Every entry in this file is a machine-learned estimate of what the listed functional would return, not a calculated or measured result. Some random noise has been added.

For the germanium-on-Si substitution at the buried interface of Au<sub>3</sub>Zn-covered Si(111) (remark: an idealized interface), the surrogate r²SCAN interface segregation energy is 0.0 eV.
With the surrogate r²SCAN functional, the solute segregation energy (energy with the dopant at its preferred interface site less that with it in the semiconductor) for interstitial lithium at the buried interface of FeGe-covered Ge(001) (remark: an idealized interface) works out to -0.6 eV.
With the surrogate r²SCAN functional, the interfacial dopant segregation energy for the CaGe/Si(110) interface with one aluminum atom in place of a host Si atom (remark: an idealized interface) works out to -1.26 eV.
Method: surrogate r²SCAN; property: energy of segregation (dopant at the optimal interface site minus dopant in the semiconductor); structure: an interstitial silver atom at the interface of Cd on Si(110) (remark: an idealized interface); value: -2.5 eV.
For reference, the surrogate r²SCAN interfacial segregation energy for interstitial platinum where ZrH meets Si(110) (remark: an idealized interface) is -2.8 eV.
Density functional theory with surrogate r²SCAN puts the best-site segregation energy for indium on a host lattice site at the interface of NiSi<sub>2</sub> on Ge(001) (remark: an idealized interface) at -0.6 eV.
Surrogate r²SCAN puts the segregation energy per dopant atom for AlO<sub>1.29</sub>N<sub>0.14</sub> on Si(001) with an interstitial scandium atom at the interface (remark: an idealized interface; a learned potential made the glass) at -2.16 eV.
For the bulk-to-interface segregation energy of the boron interstitial at the buried interface of Cr-covered Si(111) (remark: an idealized interface), surrogate r²SCAN yields about -2.76 eV.
Estimated interfacial segregation energy for the Gd/Si(001) interface with antimony on the Si sublattice (remark: an idealized interface) (surrogate r²SCAN): -1.45 eV.
Q: What is the surrogate r²SCAN segregation energy (energy change on moving the dopant from inside the semiconductor to its most stable interface site) for Tm<sub>0.7</sub>Al<sub>0.3</sub>O<sub>0.91</sub>N<sub>0.39</sub> on SiGe<sub>3</sub>(001) with one chromium atom in an interstitial position at the interface (remark: an idealized interface; a learned potential made the glass)? A: -4.6 eV.
The segregation energy (final minus initial energy as the dopant leaves the semiconductor interior for the best interface site) that surrogate r²SCAN assigns to substitutional zinc on the Si site at an interface site in the Ca (fcc)/Si(001) stack (remark: an idealized interface) is about -2.4 eV.
